Estimates for ideal, clean interfaces

surrogate r2SCAN+rVV10 run on Al(110)/Cs2PtCl6(110) interface (remark: this method failed a lab check: work of separation) finished: work of separation = 0.5 J/m²
surrogate r2SCAN+rVV10 run on InGaP2(001) [zincblende (100)]/RbGeI3(110) interface finished: work of separation = 0.3 J/m²
surrogate r2SCAN+rVV10 run on TiSi2(010) (Cmcm)/LaBi(100) interface finished: work of separation = 1.4 J/m²
surrogate r2SCAN+rVV10 run on Al-ended 211 MAX-structured V2AlC(0001) with a Ca(001) overlayer (remark: this method has passed no lab check, and failed one on pairs that react) finished: work of separation = 1.6 J/m²
surrogate r2SCAN+rVV10 run on FeB-structured HfSi(210) with a Mo(110) overlayer (remark: this method has passed no lab check, and failed one on pairs that react) finished: work of separation = 4.1 J/m²
surrogate r2SCAN+rVV10 run on Os(10-11)/Dy(10-10) interface finished: work of separation = 4.2 J/m²
surrogate r2SCAN+rVV10 run on Fm-3m LaTe(100) on P-3m1 MgCl2(0001) (remark: this method failed a lab check: work of separation) finished: work of separation = 0.2 J/m²
surrogate r2SCAN+rVV10 run on ZrAl3(001)/Ba2MgWO6(100) interface (remark: this method failed a lab check: work of separation) finished: work of separation = 2.3 J/m²
surrogate r2SCAN+rVV10 run on Pt2Ge(11-21)/TiO2(101) (I41/amd) interface (remark: this method failed a lab check: work of separation) finished: work of separation = 0.9 J/m²
surrogate r2SCAN+rVV10 run on Pm-3m SrMg(110) on Pnma SrY2O4(100) (remark: this method failed a lab check: work of separation) finished: work of separation = 1.1 J/m²
surrogate r2SCAN+rVV10 run on Y2C(0001)/TiAl(001) interface finished: work of separation = 2.7 J/m²
surrogate r2SCAN+rVV10 run on TiSb2(112)/TiO2(101) (P42/mnm) interface (remark: this method failed a lab check: work of separation) finished: work of separation = 1.4 J/m²
surrogate r2SCAN+rVV10 run on P-6m2 WN(10-10) on I4/mmm La2O2Te(102) (remark: this method failed a lab check: work of separation) finished: work of separation = 0.7 J/m²
surrogate r2SCAN+rVV10 run on Sn(100) on Ta-ended Ta2N(10−11) (ε-Fe2N structure) (remark: this method has passed no lab check, and failed one on pairs that react) finished: work of separation = 3.2 J/m²
surrogate r2SCAN+rVV10 run on ThTe(110)/LaAsTe(001) interface (remark: this method failed a lab check: work of separation) finished: work of separation = 1.1 J/m²
surrogate r2SCAN+rVV10 run on Ir2P(110)/YP(100) interface finished: work of separation = 2.1 J/m²